At the ML-HSE06 level, Ba2TmGaO5 (space group P63/mmc) (remark: 4f levels left out) shows a predicted VBM–CBM gap of 4.13 eV. At the ML-HSE06 level, monoclinic K3CrSe3 (space group C2/m) shows a predicted VBM–CBM gap of 1.67 eV. At the ML-HSE06 level, monoclinic Ba2ZrIn2Co3O10 (space group C2/m) shows a predicted VBM–CBM gap of 2.76 eV. At the ML-GW (G₀W₀@r2SCAN) level, spinel MgAl2Se4 shows a predicted VBM–CBM gap of 3.41 eV.